Output of a DFT surrogate for known or invented materials (not first-principles results).

Calculations on the Cr₃Si/SiGe(110) interface with ML-r2SCAN with HSE06 band edges (remark: this method failed a lab check) yield an electron barrier of 0.61 eV.
Calculations on Mo8P5 on ZnO(0001) with ML-r2SCAN with HSE06 band edges (remark: this method failed a lab check) yield an electron barrier of -0.17 eV.